Estimates for ideal, clean interfaces

| formula | theory | remark | result |
|---|---|---|---|
| cubic boron phosphide (111)A/hexagonal copper scandium oxide (10-10) | estimated r2SCAN+rVV10 | - | work per unit area to separate the interface into two free surfaces 1.79 J m-2 |
| Cmcm HfTe5(010) on Im-3m Mo(110) | estimated r2SCAN+rVV10 | - | work per unit area to separate the interface into two free surfaces 1.81 J m-2 |
| tetragonal tin (110)/rhombohedral RbSmS2 (10-14) | estimated r2SCAN+rVV10 | this method failed a lab check: work of separation | work per unit area to separate the interface into two free surfaces 0.59 J m-2 |
| thallium (0001)/baddeleyite-type hafnium oxide (−111) | estimated r2SCAN+rVV10 | this method failed a lab check: a work of adhesion's change between two substrates | reversible work per unit area to separate the interface into two free surfaces 0.54 J m-2 |
| cubic zinc gallate (111)/tetragonal barium calcium tungstate (101) | estimated r2SCAN+rVV10 | - | work per unit area to separate the interface into two free surfaces 2.95 J m-2 |
| cubic LaPb3 (111)/orthorhombic dimolybdenum carbide (101) | estimated r2SCAN+rVV10 | - | work per unit area to separate the interface into two free surfaces 2.61 J m-2 |
| cubic Sc3InN (111)/trigonal platinum diselenide (0001) | estimated r2SCAN+rVV10 | - | work per unit area to separate the interface into two free surfaces 2.13 J m-2 |
| hexagonal vanadium diboride (10-11)/rhombohedral RbLuSe2 (0001) | estimated r2SCAN+rVV10 | this method failed a lab check: work of separation | work per unit area to separate the interface into two free surfaces 0.44 J m-2 |
| TiAl3-type NbGa3 (001)/hexagonal beryllium oxide (10-10) | estimated r2SCAN+rVV10 | this method failed a lab check: work of separation | work per unit area to separate the interface into two free surfaces 0.79 J m-2 |
| face-centered cubic platinum (100)/cubic V3Sn (110) | estimated r2SCAN+rVV10 | - | work per unit area to separate the interface into two free surfaces 6.79 J m-2 |
| cubic scandium antimonide (100)/cubic Laves phase YRh2 (100) | estimated r2SCAN+rVV10 | - | work per unit area to separate the interface into two free surfaces 2.19 J m-2 |
| cubic TiIr3 (100)/C54 RuAl2 (111) | estimated r2SCAN+rVV10 | this method failed a lab check: work of separation | work per unit area to separate the interface into two free surfaces 4.49 J m-2 |
| cubic cobalt monosilicide (110)/olivine-type beryllium aluminate (010) | estimated r2SCAN+rVV10 | this method failed a lab check: work of separation | work per unit area to separate the interface into two free surfaces 1.14 J m-2 |
| tetragonal molybdenum dioxide (100)/cubic lanthanum monosulfide (100) | estimated r2SCAN+rVV10 | - | work per unit area to separate the interface into two free surfaces 1.94 J m-2 |
| I4/mcm Hf2Si(211) on I4/mmm VNi3(112) | estimated r2SCAN+rVV10 | - | work per unit area to separate the interface into two free surfaces 4.48 J m-2 |
| hexagonal Zr5Si3 (10-10)/orthorhombic zirconium monosilicide (010) | estimated r2SCAN+rVV10 | - | work per unit area to separate the interface into two free surfaces 3.46 J m-2 |
| P63/mmc Tc(0001) on I4/mmm Sr2TiO4(001) | estimated r2SCAN+rVV10 | this method failed a lab check: work of separation | work per unit area to separate the interface into two free surfaces 1.16 J m-2 |
| trigonal dititanium oxide (0001)/hexagonal Ru2B3 (10-11) | estimated r2SCAN+rVV10 | - | work per unit area to separate the interface into two free surfaces 5.9 J m-2 |
| Al3Sc(111) on BaWO4(101) (scheelite structure) | estimated r2SCAN+rVV10 | this method failed a lab check: a work of adhesion's change between two substrates | reversible work per unit area to separate the interface into two free surfaces 0.62 J m-2 |
| D03 LaMg3 (100)/cubic LaCd (100) | estimated r2SCAN+rVV10 | - | work per unit area to separate the interface into two free surfaces 1.6 J m-2 |
| cubic LaRu2 (100)/trigonal Ni2In3 (0001) | estimated r2SCAN+rVV10 | - | work per unit area to separate the interface into two free surfaces 2.66 J m-2 |
| hexagonal silicon nitride (10-10)/C54 RuAl2 (111) | estimated r2SCAN+rVV10 | - | work per unit area to separate the interface into two free surfaces 2.69 J m-2 |
| β-Zr2N2S (0001)/α-Li2O (111) | estimated r2SCAN+rVV10 | - | work per unit area to separate the interface into two free surfaces 0.65 J m-2 |
| AlB2-type ThNi2 (0001)/K2NiF4-type Ba2ZrS4 (001) | estimated r2SCAN+rVV10 | this method failed a lab check: work of separation | work per unit area to separate the interface into two free surfaces 1.49 J m-2 |
| Pu2C3-type yttrium sesquicarbide (100)/tetragonal zinc gallium selenide (001) | estimated r2SCAN+rVV10 | this method failed a lab check: work of separation | work per unit area to separate the interface into two free surfaces 2.59 J m-2 |
| cubic HoTl (110)/rhombohedral RbNdSe2 (10-14) | estimated r2SCAN+rVV10 | this method failed a lab check: work of separation | work per unit area to separate the interface into two free surfaces 0.88 J m-2 |
| Pd(001) on CaO(110) (rock salt structure) | estimated r2SCAN+rVV10 | this method failed a lab check: a work of adhesion's change between two substrates | reversible work per unit area to separate the interface into two free surfaces 1.7 J m-2 |
| Cd(0001) on SrMoO4(112) (scheelite structure) | estimated r2SCAN+rVV10 | this method failed a lab check: a work of adhesion's change between two substrates | reversible work per unit area to separate the interface into two free surfaces 0.42 J m-2 |
| orthorhombic Sr2SnS4 (100)/tetragonal RuIn3 (101) | estimated r2SCAN+rVV10 | - | work per unit area to separate the interface into two free surfaces 1.05 J m-2 |
| CuZn (110)/zirconium carbide (001) | estimated r2SCAN+rVV10 | this method has passed no lab check, and failed one on pairs that react | reversible work per unit area to separate the interface into two free surfaces 2.25 J m-2 |
| MgCu2-type ZrW2 (111)/hexagonal boron nitride (0001) | estimated r2SCAN+rVV10 | this method failed a lab check: work of separation | work per unit area to separate the interface into two free surfaces 0.78 J m-2 |
| orthorhombic AuSn4 (001)/orthorhombic Nb3B4 (001) | estimated r2SCAN+rVV10 | - | work per unit area to separate the interface into two free surfaces 2.67 J m-2 |